Surrogate-model predictions

| Formula | Theory | Remark | Result |
|---|---|---|---|
| La₂Pd₂O₅(100) with a Ni₃Si(100) overlayer | estimated r²SCAN+rVV10 | this method failed a lab check: work of separation | ideal work of separation (W_sep) 1.58 J m-2 |
| Al(111) with a BaMoO₃(100) overlayer | estimated r²SCAN+rVV10 | - | ideal work of separation (W_sep) 2.02 J m-2 |
| hexagonal CdSe(101̄0) with a Zr(0001) overlayer | estimated r²SCAN+rVV10 | this method failed a lab check: work of separation | ideal work of separation (W_sep) 1.92 J m-2 |
| CaCO₃(0001) with a Ti₆O(0001) overlayer | estimated r²SCAN+rVV10 | this method failed a lab check: work of separation | ideal work of separation (W_sep) 1.69 J m-2 |
| Im-3m Fe(111) on P6422 TaSi2(0001) | estimated r²SCAN+rVV10 | - | ideal work of separation (W_sep) 4.34 J m-2 |
| Im-3m Nb(110) on F-43m NiMnSb(100) | estimated r²SCAN+rVV10 | - | ideal work of separation (W_sep) 3.7 J m-2 |
| MgF₂(110) with a Mo(100) overlayer | estimated r²SCAN+rVV10 | this method failed a lab check: work of separation | ideal work of separation (W_sep) 0.9 J m-2 |
| TiAl₃(001) with a Ti₂AlN(0001) overlayer | estimated r²SCAN+rVV10 | - | ideal work of separation (W_sep) 4.53 J m-2 |
| NiSb(101̄1) with a WC(101̄0) overlayer | estimated r²SCAN+rVV10 | - | ideal work of separation (W_sep) 3.31 J m-2 |
| MgCl₂(0001) with a HfRu(110) overlayer | estimated r²SCAN+rVV10 | this method failed a lab check: work of separation | ideal work of separation (W_sep) 0.27 J m-2 |
| F-43m ScAuSn(110) on Pm-3m Ca3PN(110) | estimated r²SCAN+rVV10 | - | ideal work of separation (W_sep) 1.61 J m-2 |
| Ti₅Si₃(101̄0) with a Ti(0001) overlayer | estimated r²SCAN+rVV10 | - | ideal work of separation (W_sep) 4.37 J m-2 |
| Ba₃P₂O₈(0001) with a ScNi₂(111) overlayer | estimated r²SCAN+rVV10 | this method failed a lab check: work of separation | ideal work of separation (W_sep) 1.07 J m-2 |
| PtF₄(110) with a BP(111)B overlayer | estimated r²SCAN+rVV10 | - | ideal work of separation (W_sep) 3.2 J m-2 |
| KMgF₃(100) with a Pt(111) overlayer | estimated r²SCAN+rVV10 | this method failed a lab check: work of separation | ideal work of separation (W_sep) 0.65 J m-2 |
| WC(101̄0) with a Mo₃B₂(201) overlayer | estimated r²SCAN+rVV10 | - | ideal work of separation (W_sep) 4.84 J m-2 |
| PdHg(110) with a Ni₃Ge(111) overlayer | estimated r²SCAN+rVV10 | - | ideal work of separation (W_sep) 2.68 J m-2 |
| SrTe(100) with a TaRu(110) overlayer | estimated r²SCAN+rVV10 | this method failed a lab check: work of separation | ideal work of separation (W_sep) 1.24 J m-2 |
| Bi₄Te₃(101̄1) with a ZrAl₃(001) overlayer | estimated r²SCAN+rVV10 | this method failed a lab check: work of separation | ideal work of separation (W_sep) 1.49 J m-2 |
| YAg(110) with a Mo₃Ge(110) overlayer | estimated r²SCAN+rVV10 | - | ideal work of separation (W_sep) 3.2 J m-2 |
| Mo(110)/Si-ended RuSi(111) (caesium chloride type) | estimated r²SCAN+rVV10 | this method has passed no lab check, and failed one on pairs that react | separation work 4.26 J m-2 |
| TiAl(101)/N-ended TaN(0001) (tungsten carbide structure) | estimated r²SCAN+rVV10 | this method has passed no lab check, and failed one on pairs that react | separation work 5.62 J m-2 |
| TbZn(100) with an Ir₃Si(001) overlayer | estimated r²SCAN+rVV10 | - | ideal work of separation (W_sep) 5.03 J m-2 |
| P4/nmm Ta2Se(001) on I41/a CaMoO4(001) | estimated r²SCAN+rVV10 | this method failed a lab check: work of separation | ideal work of separation (W_sep) 0.39 J m-2 |